Properties predicted by machine learning for real and hypothetical materials

* CaZnAsI in R-3m, As and Ca on each other's sites, charge: 0: ML-r2SCAN+rVV10 formation energy of a pair of neighbouring anti-site defects 4.24 eV
* La3Si4 in Immm, Si–La antisite pair, charge: 0: ML-r²SCAN formation energy of a pair of neighbouring anti-site defects 4.64 eV
* Zr2NS in P6_3/mmc, N–S antisite pair, charge: 0: ML-r²SCAN formation energy of a pair of neighbouring anti-site defects 2.66 eV
* FePd2Ag in R3m, Fe–Ag antisite pair, charge: 0: ML-r²SCAN formation energy of a pair of neighbouring anti-site defects 0.24 eV
* CdSbO2Cl in P2_1/m, Cl–Sb antisite pair, charge: 0: ML-r²SCAN formation energy of a pair of neighbouring anti-site defects 4.47 eV
* Rb2GeS3 in Cmc2_1, Rb–Ge antisite pair, charge: 0: ML-r²SCAN formation energy of a pair of neighbouring anti-site defects 3.33 eV
* gadolinium orthoniobate in I4_1/a, Gd–Nb antisite pair, charge: 0: ML-r²SCAN formation energy of a pair of neighbouring anti-site defects 2.41 eV
* ordered Si0.5Sn0.25Ge0.25 in P-1, Si–Sn antisite pair, charge: 0: ML-r²SCAN formation energy of a pair of neighbouring anti-site defects -0.09 eV
* MgSiAs2 in I-42d, Si and Mg on each other's sites, charge: 0: ML-r²SCAN formation energy of a pair of neighbouring anti-site defects 1.75 eV
* KCrP2SeS6 in C2, Se–K antisite pair, charge: 0: ML-r2SCAN+rVV10 formation energy of a pair of neighbouring anti-site defects 2.48 eV
* calcium zirconium trioxide in Pnma, Zr–Ca antisite pair, charge: 0: ML-r²SCAN formation energy of a pair of neighbouring anti-site defects 1.77 eV
* SrCu2Sb2 in I4/mmm, Cu–Sr antisite pair, charge: 0: ML-r²SCAN formation energy of a pair of neighbouring anti-site defects 2.84 eV
* Ta3AlN in Pm-3m, Al–Ta antisite pair, charge: 0: ML-r2SCAN+rVV10 formation energy of a pair of neighbouring anti-site defects 0.90 eV
* CaAlGe3 in R-3m, Ge–Ca antisite pair, charge: 0: ML-r²SCAN formation energy of a pair of neighbouring anti-site defects 2.80 eV
* Ti3PtN in P4/mmm, Pt–Ti antisite pair, charge: 0: ML-r²SCAN formation energy of a pair of neighbouring anti-site defects 3.54 eV
* TaV9Cr6 in Cmmm, V–Ta antisite pair, charge: 0: ML-r²SCAN formation energy of a pair of neighbouring anti-site defects -0.22 eV